Within ML-DFT (r2SCAN), Ir5Co3B2 [P4/mbm, no. 127] is found to have a reflectance (450 nm) of 59 %.
Within ML-r2SCAN+rVV10, NiVCs2S4 [Fddd, no. 70] is found to have a density of 3.7 g/cm³.
Ga2Ir2BaB [P-4m2, no. 115] was studied in ML-DFT (r2SCAN), where its colour CIELAB (L*) equals 71.
Within ML-DFT (r2SCAN), Pd3MgCa [I-4m2, no. 119] is found to have an interband ε2 (1.25 eV) of 23.
V4PtSe8 [P63/mmc, no. 194] was studied in ML-DFT (r2SCAN), where its resistivity times mean free path along best axis equals 34 ×10⁻¹⁶ Ω m².
Within ML-r2SCAN+U shifted to the HSE06 gap, UK2SO6 [Pm, no. 6] is found to have a direct absorption at 589 nm of 0 per μm.
LiPN2 [I-42d] was studied in ML-DFT (r2SCAN), where its vibrational free energy (298 K) equals 97 meV/atom.
Bi2CuMnSe5 [Cmc21] was studied in ML-r2SCAN+rVV10, where its universal anisotropy index equals 1.7.
V2PdHgO7 [C2/c, no. 15] was studied in ML-r2SCAN+SOC, where its valence spin splitting equals 0.0 meV.
Sc3AuCu2 [P-3m1] was studied in ML-DFT (r2SCAN), where its bulk over shear modulus equals 2.5.
Within ML-r2SCAN+rVV10, CaS2O6F2 [P-1, no. 2] is found to have a zero point energy of 91 meV/atom.
strontium boroarsenate [R3, no. 146] was studied in ML-r2SCAN shifted to the HSE06 gap, where its efficiency of an ideal solar cell 0.5 μm thick by direct absorption equals 0 %.